Estimated by a model fitted to DFT

- CuAl2 (211) (I4/mcm)/MgB2 (10-11) (P6/mmm) interface: ML-estimated r2SCAN+rVV10 separation work 2.28 J/m²
- Mg2Sn (111) (Fm-3m)/Tm2O2S (0001) (P-3m1) interface: ML-estimated r2SCAN+rVV10 separation work 1.02 J/m²
- PtIn2 (111) (Fm-3m)/La2O2Se (0001) (P-3m1) interface: ML-estimated r2SCAN+rVV10 (remark: this method failed a lab check: work of separation) separation work 0.71 J/m²
- TiN (100) (Fm-3m)/FeP2 (101) (Pnnm) interface: ML-estimated r2SCAN+rVV10 (remark: this method failed a lab check: work of separation) separation work 1.67 J/m²
- YRh2 (110) (Fd-3m)/NdGaO3 (001) (Pnma) interface: ML-estimated r2SCAN+rVV10 (remark: this method failed a lab check: work of separation) separation work 2.41 J/m²
- V2GaC (0001) (P6_3/mmc)/NdPt2 (110) (Fd-3m) interface: ML-estimated r2SCAN+rVV10 separation work 4.07 J/m²
- Pmmn Cu3Al(021) on P21212 Pd7Se4(110): ML-estimated r2SCAN+rVV10 separation work 2.51 J/m²
- Cd (0001) (P6_3/mmc)/CdCl2 (0001) (R-3m) interface: ML-estimated r2SCAN+rVV10 (remark: this method failed a lab check: work of separation) separation work 0.28 J/m²
- Ta2Si (112) (I4/mcm)/Ba3V2O8 (0001) (R-3m) interface: ML-estimated r2SCAN+rVV10 (remark: this method failed a lab check: work of separation) separation work 1.08 J/m²
- Pnma Ru2Si(001) on Cmcm ScGe(111): ML-estimated r2SCAN+rVV10 separation work 3.25 J/m²
- Sb (0001) (R-3m)/K3P (10-10) (P6_3/mmc) interface: ML-estimated r2SCAN+rVV10 (remark: this method failed a lab check: work of separation) separation work 0.36 J/m²
- Ta2O5 (110) (C2/c)/LiBr (100) (Fm-3m) interface: ML-estimated r2SCAN+rVV10 separation work 0.62 J/m²
- ZrNi3 (10-10) (P6_3/mmc)/PbSe (100) (Fm-3m) interface: ML-estimated r2SCAN+rVV10 (remark: this method failed a lab check: work of separation) separation work 2.02 J/m²
- PdCoO2 (0001) (R-3m)/V3Sb (111) (Pm-3n) interface: ML-estimated r2SCAN+rVV10 separation work 5.08 J/m²
- Sn (100) (I4_1/amd)/AgInSe2 (110) (I-42d) interface: ML-estimated r2SCAN+rVV10 (remark: this method failed a lab check: work of separation) separation work 0.62 J/m²
- F-43m InAs(111)A on Fm-3m Na2Se(111): ML-estimated r2SCAN+rVV10 separation work 0.38 J/m²